Estimated by a model fitted to DFT

TiAl(101) grown on SnNb2O6(100) / ML-estimated r²SCAN+rVV10 (remark: this method failed a lab check: work of separation) / interface separation energy: 1.01 J/m^2
Ir(001)/PtCoO2(01−12) / ML-estimated r²SCAN+rVV10 (remark: this method has passed no lab check, and failed one on pairs that react) / work of interfacial separation per unit area: 3.09 J/m^2
TiAl(101) on MgWO4(010) (wolframite structure) / ML-estimated r²SCAN+rVV10 (remark: this method failed a lab check: a work of adhesion's change between two substrates) / work of interfacial separation per unit area: 1.44 J/m^2
Au(111) grown on TaAs(101) / ML-estimated r²SCAN+rVV10 / interface separation energy: 2.51 J/m^2
R-3m Sb(0001) on P-421m BaSe3(101) / ML-estimated r²SCAN+rVV10 (remark: this method failed a lab check: work of separation) / interface separation energy: 0.37 J/m^2
Si3Ge(210) [diamond structure (310)] grown on KErS2(10-14) / ML-estimated r²SCAN+rVV10 / interface separation energy: 0.82 J/m^2
I41md NbAs(001) on R-3c Ga2O3(10-11) / ML-estimated r²SCAN+rVV10 (remark: this method failed a lab check: work of separation) / interface separation energy: 3.39 J/m^2
W5Si3(101) grown on trigonal SiO2(01-11) / ML-estimated r²SCAN+rVV10 (remark: this method failed a lab check: work of separation) / interface separation energy: 2.1 J/m^2